# Machine-learning estimates (not simulated directly)

[ML-r2SCAN+U] CaLaBiSnO6 (Pc) (remark: without LO-TO splitting): highest zone-center phonon = 626 cm-1